Approximate values: calculated results with some random noise added.

Approximate r2SCAN+rVV10 with HSE06 band edges | Sb2Te2Se on HfS2 (remark: this method failed a lab check: barrier for holes) | hole barrier from HfS2 into Sb2Te2Se | about -1.85 eV
Based on approximate HSE06 + SOC, the electron barrier from In0.625Ga0.375As0.9375P0.0625 into In0.5Al0.5As for the In0.625Ga0.375As0.9375P0.0625/InAlAs (In content 50%) interface, coherently strained to (110)-oriented InP is estimated at 0.4 eV.
The table lists the approximate r²SCAN double donor level (+2/+1) above E_v for the (F(O) + C(O)) complex in polar orthorhombic hafnium oxide (No. 29) as 2.26 eV.
In approximate r²SCAN, the relative energy of the most stable configuration found at 4.49 Å separation (q = -3, closest pair set to zero) associated with the (La(Hf) + C(O)) complex in monoclinic hafnium oxide (No. 14) is -0.10 eV.
Approximate r2SCAN+rVV10 predicts the work of separation W_sep for a film of TaSb2(20-1) on rhombohedral LaAlO3(10-14) (remark: this method failed a lab check: work of separation) to be about 1.1 J/m2.
The entry for F on O's site next to Sr on Hf's site in HfO2 (Pca21) (remark: the host may rearrange around F_O–Sr_Hf(+1)) records the approximate HSE06 metastable donor level (+1/0) above E_v as about 1.42 eV.
In the approximate LDA (VASP, on a learned potential's structure) description of the Cu Σ5(310) GB with two C interstitials (sites 1 and 3), the segregation energy per defect is about -0.59 eV.
Within approximate r2SCAN+rVV10 with HSE06 band edges, the electron barrier from arsenene into HfSSe for a HfSSe/arsenene heterobilayer comes to -1.01 eV.
The approximate PBE0 functional places the double donor level (+2/+1) above E_v for the (Sr(Hf) + C(O)) complex in monoclinic hafnium oxide (remark: the host may rearrange around C_O–Sr_Hf(+1)) at 3.5 eV.
Property: complex binding energy ((Hf(La)–H(i))^-2 from Hf(La)^-1 + H(i)^-1, positive means attraction); system: the (H(i) + Hf(La)) complex in A-lanthanum oxide (remark: a level of Hf_La–H_i(-2) may be missing); approximate HSE06 value: about 0.2 eV.
Method: approximate r²SCAN; property: donor level (+1/0) above E_v; structure: Ga on In's site next to Ga on In's site in bixbyite In2O3 (Ia-3); value: about -0.4 eV.
For Fm-3m PbTe(100) on C2/c Y2SiO5(10-1), the hole barrier from PbTe into Y2SiO5 at the approximate r2SCAN+rVV10 with HSE06 band edges level of theory is about 2.8 eV.
For the hole barrier from Ge into Si of the interface of germanium grown on (110) silicon, approximate HSE06 yields 0.9 eV.
If you need the hole barrier from Mo0.5W0.5Se2 into phosphorene for a phosphorene/Mo0.5W0.5Se2 heterobilayer (remark: this method failed a lab check: barrier for holes), approximate r2SCAN+rVV10 with HSE06 band edges gives about 0.26 eV.
Approximate HSE06 + SOC predicts the electron barrier from Al0.6875Ga0.3125P into GaAs0.25P0.75 for Al0.6875Ga0.3125P/GaAs0.25P0.75 on Al0.9375Ga0.0625P(001) to be about 0.45 eV.
According to approximate HSE06, the dopant segregation energy (interface minus Si bulk) for beryllium occupying germanium or silicon sites at the interface of silicon grown on (001)-oriented Si0.75Ge0.25 (1.66×10¹⁴ per cm²) (remark: the alloy is an ordered stand-in) equals -0.27 eV.
